* Zn3HgTe2Se2 (C2/m), interstitial Te: ML-r2SCAN+rVV10 with HSE06 band edges (remark: further charges may be stable) transition level above valence band (+1/0) 0.36 eV